Formula & Symmetry & Case & Method & Remark & Result \\
\hline
amorphous Sb20Si8S72 & - & - & an ML model of a learned potential & - & mass density ρ_m 2.99 g/cm^3 \\
β-Al0.5In0.5GaO3/β-AlIn0.5Ga0.5O3 heterojunction, (010) orientation, at the in-plane lattice constant of β-Al0.25In0.25Ga1.5O3 & - & - & an ML model of a dielectric-dependent hybrid+SOC & this method failed a lab check & valence-band offset (β-Al0.5In0.5GaO3 minus β-AlIn0.5Ga0.5O3) 0.25 eV \\
trigonal caesium hexafluorotitanate & P-3m1 & - & ML-HSE06 hybrid DFT & - & electronic part of the relative permittivity (ε_el) 2.26 \\
Ni4Al3Si4 & R-3m & - & ML-r2SCAN meta-GGA & - & ΔE_f -0.49 eV atom⁻¹ \\
MgCo(PO4)(OH) & P-1 & at 300 K & ML-r²SCAN+U & - & κ_lat without phonon-isotope scattering 6.2 W/mK \\
amorphous Zr54N37C9 at 2.334 g/cm³ & - & - & ML-r2SCAN meta-GGA & a learned potential made the glass & static relative permittivity ε_r 17.8 \\
amorphous Ge–As–Te–Se (21 at.% Ge, 45 at.% As, 14 at.% Te and 20 at.% Se) & - & - & ML-r²SCAN+D3 & a learned potential made the glass & predicted band gap excluding tail states 1.25 eV \\
amorphous Al0.55Nb0.27Hf0.18Ox & - & - & ML-r²SCAN+rVV10 & a learned potential made the glass & Young's modulus (Y) 132 GPa \\
cubic Ta31ZrN32 & Pm-3m & (100) slab & ML-DFT (PBEsol) & - & surface formation energy 1.35 J/m² \\
TaV31C31H & C2/m & neutral H vacancy, H-rich & ML-r2SCAN meta-GGA & - & defect formation energy 0.08 eV \\
triclinic Mo12Fe7TlO48 & P1 & - & ML-r²SCAN+U & - & predicted E_gap 2.49 eV \\
Na5Ca2LaAs2 & R-3m & - & ML-vdW-DF-cx & - & ΔE_f -0.51 eV atom⁻¹ \\
monoclinic RuTe2O6 & P21/c & - & ML-r2SCAN meta-GGA & - & electronic part of the relative permittivity (ε_el) 5.27 \\
amorphous Ta40Y36Si24 oxide & - & - & ML-r2SCAN meta-GGA & a learned potential made the glass & form. energy -3.24 eV atom⁻¹ \\
cubic Ba3PN & Pm-3m & (110) slab & ML-r2SCAN meta-GGA & - & valence band maximum below the vacuum level 1.66 eV \\
hexagonal elemental silver & P63/mmc & dilute Ga impurity & ML-r2SCAN meta-GGA & - & solution energy relative to the elemental solute -0.06 eV \\
interface between WB2 and ZnS(001) & - & - & ML-r²SCAN with HSE06 band edges & this method failed a lab check & n-type barrier height 1.14 eV \\
tetragonal CdGeAs2(101) on a rhombohedral LaAlO3(01-12) substrate & - & - & ML-r²SCAN+rVV10 with HSE06 band edges & - & valence-band offset (CdGeAs2 minus LaAlO3) 2.25 eV \\
hexagonal Ru(0001) on a hexagonal CdS(11-20) substrate, lattice match 2 & - & - & ML-r²SCAN+rVV10 & this method failed a lab check & work per unit area to separate the interface into two free surfaces 1.89 J/m² \\
Ti2N & Pnma & (101) surface & ML-r2SCAN meta-GGA & - & work function 3.44 eV \\
Cs3Pt2Br9 & P42/mcm & - & ML-HSE06 hybrid DFT & - & electronic part of the relative permittivity (ε_el) 3.97 \\
La3AuO & Pnma & (121) surface & ML-r2SCAN meta-GGA & - & surface formation energy 0.92 J/m² \\
hexagonal gallium(II) sulfide & P-6m2 & neutral Ga monovacancy, under gallium-rich conditions & ML-r²SCAN+rVV10 & - & defect formation energy 3.23 eV \\
Ba0.5Ca0.5HfO3/Sr0.5Pb0.5ZrO3 heterojunction, (001) orientation, at the in-plane lattice constant of SrSnO3 & - & - & an ML model of a dielectric-dependent hybrid+SOC & this method failed a lab check & valence-band offset (Ba0.5Ca0.5HfO3 minus Sr0.5Pb0.5ZrO3) -1.37 eV \\
trigonal Al2MgGe2O8 & P-3 & - & ML-HSE06 hybrid DFT & - & electronic part of the relative permittivity (ε_el) 2.64 \\
tetragonal Sn2Zn2Sr & P4/nmm & - & ML-r2SCAN meta-GGA & - & average linear thermal expansion coefficient at 300 K 18.3 ppm/K \\
Ibam Ba2ZnSb2(110) on P21/m Zn3Mo2O9(001), fit 3 & - & - & ML-r²SCAN+rVV10 & this method failed a lab check & work per unit area to separate the interface into two free surfaces 0.92 J/m² \\
monoclinic Ni3MoAs3 & C2/m & - & ML-r²SCAN+rVV10 & - & ħω_p 2.93 eV \\
BaAg2TiSe4 & C2/c & - & ML-r²SCAN and r²SCAN+rVV10 & - & electronic part of the relative permittivity (ε_el) 7.31 \\
amorphous Ge28Sb13S59 & - & - & ML-HSE06 hybrid DFT & a learned potential made the glass & predicted band gap excluding tail states 2.51 eV \\
β-Al1.25Ga0.75O3/β-Al0.5In0.25Ga1.25O3 heterojunction, (010) orientation, at the in-plane lattice constant of β-AlGaO3 & - & - & an ML model of a dielectric-dependent hybrid+SOC & this method failed a lab check & conduction-band offset (β-Al0.5In0.25Ga1.25O3 minus β-Al1.25Ga0.75O3) -1.19 eV \\
tetragonal CuAl2(110)/cubic BAs(111)A contact, lattice match 2 & - & - & ML-r²SCAN+rVV10 with HSE06 band edges & this method failed a lab check & n-type barrier height 1.28 eV \\